Learned estimates of DFT results for real and hypothetical materials:

* Mg₁₀Ta₃P₃Ir₉Se₃ [I4/mmm, tetragonal]: ML-r2SCAN predicted band gap with spin-orbit coupling 0.0 eV
* Pd₆Pt₅ [P1, triclinic]: ML-r2SCAN predicted band gap with spin-orbit coupling 0.0 eV
* LaBiS3 [P21/c]: ML-HSE06 predicted band gap with spin-orbit coupling 1.9 eV
* PaTl₂AgPbSe₅ [P2/m, monoclinic]: ML-r²SCAN+rVV10 predicted band gap with spin-orbit coupling 0.6 eV
* ZrIr₅Ga₄ [P4/mmm, tetragonal]: ML-r2SCAN predicted band gap with spin-orbit coupling 0.0 eV
* SrAc₂PtO₅ [P4/mbm, tetragonal]: ML-HSE06 predicted band gap with spin-orbit coupling 3.6 eV
* Li₃PaO₄ [Fmmm, orthorhombic]: ML-HSE06 predicted band gap with spin-orbit coupling 4.8 eV
* CaSc₃Cu₄Sn₇Rh₅ [C2/m, monoclinic]: ML-r2SCAN predicted band gap with spin-orbit coupling 0.0 eV
* RbSiS₃ [P-1, triclinic]: ML-HSE06 predicted band gap with spin-orbit coupling 3.4 eV
* NiThSe2 [Amm2]: ML-r²SCANh predicted band gap with spin-orbit coupling 0.8 eV
* Fr2ScMoBr6 [Fm-3m]: ML-r²SCAN+U+rVV10 predicted band gap with spin-orbit coupling 2.1 eV
* SrAl₃GaSe₇ [Cm, monoclinic]: ML-HSE06 predicted band gap with spin-orbit coupling 3.0 eV
* AuSc₂Te₄ [Pm, monoclinic]: ML-r²SCAN+rVV10 predicted band gap with spin-orbit coupling 0.0 eV
* Mg₂TaN₃ [Cmc2₁, orthorhombic]: ML-r2SCAN predicted band gap with spin-orbit coupling 3.4 eV
* CsMgMnSbO₆ [P-1, triclinic]: ML-HSE06 predicted band gap with spin-orbit coupling 3.8 eV
* Ba₂PdZn₂ [C2/m, monoclinic]: ML-r2SCAN predicted band gap with spin-orbit coupling 0.0 eV